Task: estimate the ML-r²SCAN+rVV10 result for a monoclinic Ni3Sn4 (001)/cubic AlP (110) stack.
Answer: shortest nearest-neighbor distance across the interface 2.22 Å

Q: What does ML-r²SCAN+rVV10 give for a monoclinic TiO (20-1)/fcc Cu (100) stack, coincidence cell 3?
A: The shortest nearest-neighbor distance across the interface is 2.34 Å.

Task: estimate the ML-r²SCAN+rVV10 result for a rhombohedral Sb2Te3 (0001)/rhombohedral AgScO2 (0001) stack.
Answer: shortest nearest-neighbor distance across the interface 2.65 Å

Task: estimate the ML-r²SCAN+rVV10 result for a zircon-type TbAsO4 (100)/benitoite-type BaTiSi3O9 (11-20) stack.
Answer: shortest nearest-neighbor distance across the interface 1.78 Å

Task: estimate the ML-r²SCAN+rVV10 result for a cubic Fe (100)/PbFCl-type CaHBr (001) stack.
Answer: shortest nearest-neighbor distance across the interface 2.76 Å

Task: estimate the ML-r²SCAN+rVV10 result for an orthorhombic CuSbS2 (001)/cubic InSb (110) stack.
Answer: shortest nearest-neighbor distance across the interface 2.61 Å

Q: What does ML-r²SCAN+rVV10 give for a cubic BaO (100)/cubic LaAlO3 (110) stack?
A: The shortest nearest-neighbor distance across the interface is 2.60 Å.

Task: estimate the ML-r²SCAN+rVV10 result for a hexagonal InN (11-20)/tetragonal AlInAs2 (112) [zincblende (110)] stack.
Answer: shortest nearest-neighbor distance across the interface 1.81 Å

Task: estimate the ML-r²SCAN+rVV10 result for a cubic SrCl2 (110)/cubic GaAs (110) stack.
Answer: shortest nearest-neighbor distance across the interface 2.43 Å

Q: What does ML-r²SCAN+rVV10 give for a D03 LaMg3 (100)/monoclinic Hf2Te (100) stack?
A: The shortest nearest-neighbor distance across the interface is 2.92 Å.

Task: estimate the ML-r²SCAN+rVV10 result for a trigonal MgAl2C2 (0001)/trigonal ZrTe2 (0001) stack.
Answer: shortest nearest-neighbor distance across the interface 2.97 Å

Task: estimate the ML-r²SCAN+rVV10 result for an orthorhombic Nb2C (100)/defect chalcopyrite ZnAl2Se4 (001) stack.
Answer: shortest nearest-neighbor distance across the interface 2.10 Å